Compound & Symmetry & Method & Conduction-band spin-splitting coefficient α [eV Å] \\
\hline
Cu20H14BrN & P-1 & ML-r2SCAN with spin–orbit coupling & 0.0000 \\
Br2Cd2Cl9Na5Tl2 & Ccc2, no. 37 & ML-r2SCAN with spin–orbit coupling & 0.1887 \\